Estimates for ideal, clean interfaces

I4/mmm TiGa3(001) on Fm-3m BaS(100) by ML-estimated r2SCAN+rVV10 (remark: this method failed a lab check: work of separation) → work of interfacial separation 0.8 J m-2
film of rhombohedral chromium germanium telluride (0001) on cubic rubidium hexachlorostannate (111) by ML-estimated r2SCAN+rVV10 → work of interfacial separation 0.3 J m-2
film of tetragonal tin(IV) fluoride (001) on rhombohedral copper gallium oxide (01-12) by ML-estimated r2SCAN+rVV10 → work of interfacial separation 0.5 J m-2
film of cubic Co2FeSi(110) on tetragonal lead chlorofluoride (001) by ML-estimated r2SCAN+rVV10 (remark: this method failed a lab check: work of separation) → work of interfacial separation 0.6 J m-2
film of hexagonal titanium monoselenide (10-10) on cubic thorium mononitride (111) by ML-estimated r2SCAN+rVV10 → work of interfacial separation 2.1 J m-2
film of cubic strontium titanate (100) on tetragonal zinc indium selenide (001) by ML-estimated r2SCAN+rVV10 → work of interfacial separation 1 J m-2
film of orthorhombic titanium digermanide (010) on tetragonal TaRu(110) by ML-estimated r2SCAN+rVV10 → work of interfacial separation 3.5 J m-2
film of trigonal platinum diselenide (0001) on cubic YbIn(100) by ML-estimated r2SCAN+rVV10 → work of interfacial separation 1.7 J m-2
Fm-3m TaC(100) on Pa-3 PdSb2(100) by ML-estimated r2SCAN+rVV10 → work of interfacial separation 1.2 J m-2
film of rhombohedral alumina(0001) on cubic copper(I) iodide (111)A by ML-estimated r2SCAN+rVV10 → work of interfacial separation 0.6 J m-2
film of orthorhombic chromium monoboride (111) on orthorhombic trinickel boride (001) by ML-estimated r2SCAN+rVV10 → work of interfacial separation 4.9 J m-2
film of orthorhombic ZrPtGe(100) on monoclinic Pd7Se2(10-1) by ML-estimated r2SCAN+rVV10 → work of interfacial separation 4.2 J m-2